Estimates, from a fitted model

# ML-estimated energy gap [eV]; ML-estimated room-temperature thermal conductivity [W/m·K]; ML-estimated volume per atom [Å³]; ML-estimated Debye temperature [K]; ML-estimated formation enthalpy [eV/atom]
GaSb0.9Bi0.1 | 0.44 8.5 28.8 260 -0.19
Sc10Se19 | 0.95 2.77 23.0 270 -1.6
NaCd2Ta3O10 | 3.85 1.55 12.58 400 -2.6
Sc1.92Nb0.08O3 | 4.00 8.8 11.82 670 -3.9
Ag2Fe0.01Ir0.99O3 | 0.75 2.97 13.02 230 -0.54
sodium zirconate (Na2ZrO3) | 5.58 4.18 12.64 530 -2.9
GeNd3RbTe7 | 1.03 0.56 33.0 170 -1.3
Sn0.85Pb0.15Se2 | 1.09 1.93 26.6 170 -0.41